Estimates, from a fitted model

Columns: ML-estimated Debye temperature θ_D [K]; ML-estimated melting point [K]
Ge2 La1 Rh2, 310 1880
B2 Gd1 O6 Rb3, 290 1412
C1 Ge1 Ni2, 430 1175
YNi3B (yttrium nickel boride), 410 1600
Hg0.8Mn0.2Se, 150 1007
Sc2 Si1 Te1, 360 1995
CaVAs (calcium vanadium arsenide), 320 1869
Mo4ReGe3 (molybdenum rhenium germanide), 400 1982